Estimates from a network trained on simulations for possibly hypothetical materials (not first-principles results):

3C-Ag(111)/cubic AgBr(111) Schottky contact | ML-r2SCAN+rVV10 with HSE06 band edges (remark: this method failed a lab check) | barrier height Φ$_{Bn}$ 0.92 eV
ordered CTe$_{0.5}$S$_{2.5}$ [Cmcm] | ML-r2SCAN+rVV10 | CBM effective mass 0.72 m₀
Pb(111)/C(110) (diamond type) interface | ML-r2SCAN+rVV10 with HSE06 band edges | barrier height Φ$_{Bn}$ 4.11 eV
SrMgPdNb [P4/nmm] | ML-DFT (r2SCAN) | ρ(300 K) 25.6 μΩ cm